Estimates, from a fitted model

# ML-estimated highest phonon frequency ω_max [cm⁻¹]; ML-estimated Debye characteristic temperature [kelvin]; ML-estimated formation enthalpy [eV per atom]; ML-estimated Young's modulus [GPa]
CoV2MgO7: 940 485 -2.35 124
cobalt sesquioxide (Co2O3): 670 619 -1.27 295
VRb3Se4: 370 141 -1.16 17.0
CdCl2O6: 1100 230 -0.38 27.8
Bi2EuBrS4: 300 186 -1.02 52
VBa2CO6: 1500 329 -2.76 78
ScGa3(BO3)4: 1300 678 -2.69 218
NiP0.4Ge0.6: 380 353 -0.40 165
ZnSm2O4: 640 379 -3.20 144
lutetium oxide fluoride (LuOF): 550 380 -4.18 195
Bi2Y2As2O11: 820 374 -2.25 136
V2SeO4 (Fd-3m): 840 366 -2.04 83
Ga2CeC: 560 319 -0.53 139
SnFeDy2O6: 670 425 -2.84 171
Cu3Hf4SrO12: 760 480 -2.89 244
Sr3(AsO4)2 (R-3m): 880 387 -2.62 105